ML estimates for known or invented materials (not first-principles results):

When AlC<sub>2</sub>Hf<sub>2</sub>Zr (P6<sub>3</sub>/mmc) is calculated with ML-r²SCAN, the bulk modulus is 160 GPa.
When Sr2Cu2ThTe5 (C2/m) is calculated with ML-r2SCAN+rVV10, the mean lattice thermal conductivity with one isotope of each element at 300 K by the Boltzmann equation in r2SCAN is 1.18 W/(m K).
When CaF<sub>2</sub>(111) (Fm-3m) on As<sub>2</sub>Te<sub>3</sub>(001) (C2/m) is calculated with ML-r2SCAN+rVV10 with HSE06 band edges, the valence offset (film less substrate) is -4.80 eV.
When PbS(110) (Fm-3m) deposited on AgCl(100) (Fm-3m) is calculated with ML-r2SCAN+rVV10 (remark: this method failed a lab check), the work of separation is 0.66 J/m².
We ran ML-HSE06 + SOC on InAs0.5Sb0.5/MgS0.0625Se0.9375 on GaSb(001) (remark: this method failed a lab check) and found that its hole barrier from the first layer into the second is 2.14 eV.
When Cs2Cd(WO3)2 (R-3m) is calculated with ML-HSE06, the electronic permittivity is 3.90.
We ran ML-RPBE on Bi<sub>4</sub>Pd<sub>3</sub>Th<sub>3</sub>(611) surface (I-43d) and found that its adsorption energy of OH by RPBE is -1.55 eV.
When Mg<sub>2</sub>GeO<sub>4</sub>(110) (Fd-3m) deposited on Bi<sub>2</sub>GeO<sub>5</sub>(110) (Cmc2<sub>1</sub>) is calculated with ML-r2SCAN+rVV10 (remark: this method failed a lab check), the work of separation is 1.95 J/m².
When Ca<sub>8</sub>Mg(411) surface (I4/mmm) is calculated with ML-r²SCAN, the work function is 2.90 eV.
When BiC<sub>3</sub>GaHo<sub>2</sub>La<sub>4</sub>Re (Cm) is calculated with ML-r²SCAN, the bulk modulus is 69 GPa.
We ran ML-HSE06 on wadeite-type O<sub>9</sub>Si<sub>3</sub>TiTl<sub>2</sub> and found that its electronic permittivity is 3.67.
When P63/mmc MoS2(0001) on I-42d CuInS2(110) is calculated with ML-r2SCAN+rVV10 with HSE06 band edges, the valence offset (film less substrate) is 0.00 eV.
When C<sub>6</sub>Hf<sub>3</sub>N<sub>8</sub>Rh<sub>6</sub> (P1) is calculated with ML-r²SCAN, the energy of formation is -0.41 eV per atom.
We ran ML-r2SCAN with HSE06's shift on a-Ge<sub>0.48</sub>Al<sub>0.4</sub>P<sub>0.12</sub>O<sub>1.86</sub> (remark: a learned potential made the glass; this method failed a lab check) and found that its estimated Tauc gap is 4.87 eV.
We ran ML-r2SCAN+rVV10 with HSE06 band edges on CuRhO<sub>2</sub>(10-14) (R-3m) on SrS(100) (Fm-3m) and found that its valence offset (film less substrate) is 0.50 eV.
When double-layer TiFe<sub>2</sub>S<sub>2</sub> is calculated with ML-r2SCAN+rVV10 (remark: this method failed a lab check), the work of separation is 0.393 J/m².
When Al<sub>2</sub>MoY(170) surface (Cmcm) is calculated with ML-r²SCAN, the work function is 3.51 eV.
We ran ML-r²SCAN on Sr2(LuO3)Br (P-3m1) and found that its estimated band gap is 3.81 eV.
We ran an ML model of a learned potential on a-SiLaMgO<sub>x</sub>N<sub>y</sub> (Si:La:Mg = 64:34:2, O:N = 63:37) and found that its density is 4.24 g/cm³.
We ran ML-HSE06 on BBaMn (Cmcm) and found that its estimated band gap is 0.00 eV.
We ran ML-r2SCAN+rVV10 on Ge<sub>2</sub>Pb<sub>3</sub>Te<sub>8</sub>ThW (C2/m) and found that its estimated band gap is 0.66 eV.
When amorphous Al64Mg25Si11 oxide is calculated with ML-HSE06 (remark: a learned potential made the glass), the estimated gap with tail states is 5.07 eV.
We ran ML-r2SCAN on a learned potential's paths on Pd migration by the interstitial mechanism in RbPd2P2 (C2/c) (path: the easiest) and found that its migration barrier is 0.61 eV.
We ran ML-r²SCAN on Ag<sub>12</sub>Ge<sub>3</sub>O<sub>17</sub>Sc<sub>2</sub>Ti (P-1) and found that its hole mass is 3.6 m_e.